Surrogate-model predictions

Compound, Method, Remark, Result
interface between Rh(001) and rock salt-structured NaCl(001), ML-predicted r²SCAN+rVV10, this method failed a lab check: a work of adhesion's change between two substrates, separation work 0.6 J/m2
hexagonal YB₂(10-11) on top of orthorhombic TlF(100), ML-predicted r²SCAN+rVV10, this method failed a lab check: work of separation, ideal work of separation (W_sep) 0.8 J/m2
Fm-3m ZrN(100) on Im-3m Cs(110), ML-predicted r²SCAN+rVV10, -, ideal work of separation (W_sep) 0.3 J/m2
C2/m TaAs2(20-1) on Fm-3m NiSi2(111), ML-predicted r²SCAN+rVV10, -, ideal work of separation (W_sep) 1.7 J/m2
Pnma NiGe(011) on P-6m2 MoC(10-10), ML-predicted r²SCAN+rVV10, -, ideal work of separation (W_sep) 2.7 J/m2
hexagonal PdTe(0001) on top of cubic Th₃P₄(110), ML-predicted r²SCAN+rVV10, this method failed a lab check: work of separation, ideal work of separation (W_sep) 2.1 J/m2
trigonal TiTe₂(0001) on top of cubic ThO₂(111), ML-predicted r²SCAN+rVV10, this method failed a lab check: work of separation, ideal work of separation (W_sep) 0.6 J/m2
rhombohedral Sb₂TeSe₂(0001) on top of cubic BaTe(100), ML-predicted r²SCAN+rVV10, -, ideal work of separation (W_sep) 0.3 J/m2